Estimates, from a fitted model

Columns: ML-estimated Debye temperature [K]; ML-estimated volume per atom [Å³]; ML-estimated melting point [kelvins]; ML-estimated tensile modulus [gigapascals]
AgYb2Bi2: 150 28.4 1262 57
Fe0.4P0.6 (Fm-3m, No. 225): 680 12.57 1434 311
V7Zr3: 240 16.87 1699 62
Sr2MnOsO6: 370 12.54 1741 139
Re0.41W0.59B2 (P63/mmc, No. 194): 650 9.03 2583 572
Ho2O (P63/mmc, No. 194): 290 19.27 2162 130
SrAl0.75Ga0.25Ge: 280 25.1 1328 84
PrSbSe: 240 26.9 1801 90
LuNi2B2N: 390 10.32 1921 231
K2AuIn: 140 35.6 779 19.1
Fe1.2Co0.8Rh3.5S2: 310 13.82 1318 164
BaGdAgTe3: 170 32.0 1435 50
CaPdHf: 210 22.8 1413 72
Ba2PdSi3: 260 25.9 1484 78
SiWIr: 350 13.85 2162 318
Ho(ScGe)2: 350 21.2 2098 145